ML-r2SCAN + SOC gives monoclinic C13H9ClFBrO in Cc a valence-band spin splitting of 0.1 meV.
ML-r2SCAN+rVV10 predicts that tetragonal Ba2CaTe2F2 in P-4m2 has an elastic tensor component C33 of 58 GPa.
ML-r2SCAN gives orthorhombic CaZn3Fe9 in Imm2 a DOS spin polarization at E_F of -45 %.
ML-r2SCAN predicts that FrSbF4 in C2/c has a heat of formation with spin-orbit effects included of -2.7 eV per atom.
ML-r2SCAN gives MgPd5Bi in P4/mmm a R(633 nm) of 65 %.
ML-r2SCAN+rVV10 gives a-Ga12Te62Zr26 (remark: a learned potential made the glass) a CN_avg of 4.
ML-r2SCAN with HSE06 band edges predicts that antisite oxygen on the nitrogen sublattice in monoclinic Sr(OCN)2 in C2/c (remark: further charges may be stable) has a trap depth E_c − E_t (0/+) of 1.9 eV.
ML-r2SCAN+U predicts that Ni8Ga15TiO32 in Cm has a largest site-resolved magnetic moment of 1.8 μB.